crystal; method; remark; electron barrier from the first layer into the second layer [eV]
β-Al1.25Ga0.75O3/β-Al0.25In0.5Ga1.25O3 on β-Al1.5Ga0.5O3(001); an ML model of a dielectric-dependent hybrid+SOC; this method failed a lab check; -1.55
Ba0.5Pb0.5ZrO3/LaLuO3 on Ca0.5Pb0.5Zr0.5Hf0.5O3(001); an ML model of a dielectric-dependent hybrid+SOC; this method failed a lab check; 2.49
SrSnO3/SrTiO3 on SrTiO3(001); an ML model of a dielectric-dependent hybrid+SOC; this method failed a lab check; -0.24
β-In0.5Ga1.5O3/β-Al1.25In0.25Ga0.5O3 on β-In0.5Ga1.5O3(010); an ML model of a dielectric-dependent hybrid+SOC; this method failed a lab check; 1.04
PbZr0.25Ti0.75O3/PbSnO3 on NdGaO3(001); an ML model of a dielectric-dependent hybrid+SOC; this method failed a lab check; 0.31
β-Al1.25Ga0.75O3/β-Al1.5In0.25Ga0.25O3 on β-Al1.5In0.5O3(010); an ML model of a dielectric-dependent hybrid+SOC; this method failed a lab check; -0.35
β-Al0.75In0.25GaO3/β-Al0.5Ga1.5O3 on β-Al0.75Ga1.25O3(010); an ML model of a dielectric-dependent hybrid+SOC; this method failed a lab check; 0.01
NaSbO3/SrZr0.75Hf0.25O3 on K0.5Ag0.5TaO3(001); an ML model of a dielectric-dependent hybrid+SOC; this method failed a lab check; 3.28
NaTaO3/BaSnO3 on CaZr0.75Ti0.25O3(001); an ML model of a dielectric-dependent hybrid+SOC; this method failed a lab check; -0.89
β-Al0.25In0.25Ga1.5O3/β-Al1.25Ga0.75O3 on β-Al1.25In0.25Ga0.5O3(001); an ML model of a dielectric-dependent hybrid+SOC; this method failed a lab check; 1.17
LaGaO3/K0.5Ag0.5Ta0.25Sb0.75O3 on LaAlO3(001); an ML model of a dielectric-dependent hybrid+SOC; this method failed a lab check; -2.60
PbZr0.75Ti0.25O3/SrZr0.75Ti0.25O3 on PrScO3(001); an ML model of a dielectric-dependent hybrid+SOC; this method failed a lab check; 0.36
β-Al0.75Ga1.25O3/β-Al1.5Ga0.5O3 on β-Al1.5In0.25Ga0.25O3(001); an ML model of a dielectric-dependent hybrid+SOC; this method failed a lab check; 0.68
YInO3/LaGa0.25Sc0.75O3 on CaTiO3(001); an ML model of a dielectric-dependent hybrid+SOC; this method failed a lab check; 1.25
β-Al1.5Ga0.5O3/β-Al0.75Ga1.25O3 on β-Al1.25Ga0.75O3(001); an ML model of a dielectric-dependent hybrid+SOC; this method failed a lab check; -0.71
LaGaO3/BiGa0.5In0.5O3 on Sr0.5Ca0.5HfO3(001); an ML model of a dielectric-dependent hybrid+SOC; this method failed a lab check; -1.13